# Surrogate-model predictions for possibly hypothetical materials (not simulated directly)

When Fm-3m Cu(111) on Pnma Ca2Ge(100) is calculated with ML-r2SCAN+rVV10 with HSE06 band edges (remark: this method failed a lab check), the electron barrier is 0.37 eV.

When a film of YSi(111) [Cmcm] on InGaP<sub>2</sub>(100) [P-4m2] [zincblende (110)] is calculated with ML-r2SCAN+rVV10 with HSE06 band edges (remark: this method failed a lab check), the electron barrier is 0.84 eV.

When a film of Tl(0001) [P6<sub>3</sub>/mmc] on NaInSe<sub>2</sub>(01-12) [R-3m] is calculated with ML-r2SCAN+rVV10 with HSE06 band edges (remark: this method failed a lab check), the electron barrier is 0.09 eV.

When a film of ZrMo<sub>2</sub>(111) [Fd-3m] on InSe(0001) [P6<sub>3</sub>/mmc] is calculated with ML-r2SCAN+rVV10 with HSE06 band edges (remark: this method failed a lab check), the electron barrier is 0.73 eV.

When a film of Zr(10-11) [P6<sub>3</sub>/mmc] on Bi<sub>4</sub>Si<sub>3</sub>O<sub>12</sub>(110) [I-43d] is calculated with ML-r2SCAN+rVV10 with HSE06 band edges (remark: this method failed a lab check), the electron barrier is 1.81 eV.

We ran ML-r2SCAN+rVV10 with HSE06 band edges on a film of Ni(100) [Fm-3m] on PdF<sub>4</sub>(010) [Fdd2] (remark: this method failed a lab check) and found that its electron barrier is 0.89 eV.

We ran ML-r2SCAN+rVV10 with HSE06 band edges on a film of In(001) [I4/mmm] on SiC<sub>2</sub>N<sub>4</sub>(100) [Pn-3m] (remark: this method failed a lab check) and found that its electron barrier is 3.16 eV.

We ran ML-r2SCAN+rVV10 with HSE06 band edges on a film of Bi(01-15) [R-3m] on Cu<sub>2</sub>ZnSiS<sub>4</sub>(110) [Pmn2<sub>1</sub>] (remark: this method failed a lab check) and found that its electron barrier is 1.66 eV.

We ran ML-r2SCAN+rVV10 with HSE06 band edges on a film of FeCo(110) [Pm-3m] on CdCl<sub>2</sub>(0001) [R-3m] (remark: this method failed a lab check) and found that its electron barrier is 0.50 eV.

We ran ML-r2SCAN+rVV10 with HSE06 band edges on a film of YIr<sub>2</sub>(100) [Fd-3m] on SrZrO<sub>3</sub>(001) [Pnma] (remark: this method failed a lab check) and found that its electron barrier is 1.32 eV.

When I4/mmm Gd2BiO2(001) on P21/m Bi2In4S9(001) is calculated with ML-r2SCAN+rVV10 with HSE06 band edges (remark: this method failed a lab check; 4f levels left out), the electron barrier is 0.16 eV.

When a film of Sc<sub>2</sub>C(0001) [P-3m1] on Cu<sub>3</sub>TaTe<sub>4</sub>(100) [P-43m] is calculated with ML-r2SCAN+rVV10 with HSE06 band edges (remark: this method failed a lab check), the electron barrier is 0.55 eV.

When R-3m LiPb(10-11) on Fm-3m BaO(100) is calculated with ML-r2SCAN+rVV10 with HSE06 band edges (remark: this method failed a lab check), the electron barrier is 0.41 eV.

When a film of Ta(100) [Im-3m] on MoO<sub>3</sub>(100) [Pnma] is calculated with ML-r2SCAN+rVV10 with HSE06 band edges (remark: this method failed a lab check), the electron barrier is 0.18 eV.

We ran ML-r2SCAN+rVV10 with HSE06 band edges on a film of Ti<sub>2</sub>N(111) [P4<sub>2</sub>/mnm] on RbSmO<sub>2</sub>(0001) [R-3m] (remark: this method failed a lab check; 4f levels left out) and found that its electron barrier is 4.29 eV.

When a film of PtSi(101) [Pnma] on AgAlSe<sub>2</sub>(101) [I-42d] is calculated with ML-r2SCAN+rVV10 with HSE06 band edges (remark: this method failed a lab check), the electron barrier is 1.09 eV.

When P63/mmc Hf(0001) on R-3 TiNb3O6(11-20) is calculated with ML-r2SCAN+rVV10 with HSE06 band edges (remark: this method failed a lab check), the electron barrier is 0.42 eV.

When a film of Cu(100) [Fm-3m] on Te(10-10) [P3<sub>1</sub>21] is calculated with ML-r2SCAN+rVV10 with HSE06 band edges (remark: this method failed a lab check), the electron barrier is 0.22 eV.

We ran ML-r2SCAN+rVV10 with HSE06 band edges on a film of TaNi<sub>3</sub>(001) [Pmmn] on KTbS<sub>2</sub>(10-14) [R-3m] (remark: this method failed a lab check; 4f levels left out) and found that its electron barrier is 0.78 eV.

We ran ML-r2SCAN+rVV10 with HSE06 band edges on a film of TiSb<sub>2</sub>(101) [I4/mcm] on MgSe<sub>2</sub>(110) [Pa-3], lattice match 2 (remark: this method failed a lab check) and found that its electron barrier is 1.25 eV.

We ran ML-r2SCAN+rVV10 with HSE06 band edges on a film of VNi<sub>3</sub>(101) [I4/mmm] on Sc<sub>2</sub>Si<sub>2</sub>O<sub>7</sub>(110) [C2/m] (remark: this method failed a lab check) and found that its electron barrier is 1.49 eV.

When a film of IrO<sub>2</sub>(100) [P4<sub>2</sub>/mnm] on CuGaSe<sub>2</sub>(101) [I-42d] is calculated with ML-r2SCAN+rVV10 with HSE06 band edges (remark: this method failed a lab check), the electron barrier is 0.80 eV.

We ran ML-r2SCAN+rVV10 with HSE06 band edges on P6422 TaSi2(0001) on R-3m RbNdO2(0001) (remark: this method failed a lab check; 4f levels left out) and found that its electron barrier is 4.18 eV.

We ran ML-r2SCAN+rVV10 with HSE06 band edges on a film of Sn(100) [I4<sub>1</sub>/amd] on Bi<sub>4</sub>Si<sub>3</sub>O<sub>12</sub>(110) [I-43d] (remark: this method failed a lab check) and found that its electron barrier is 1.93 eV.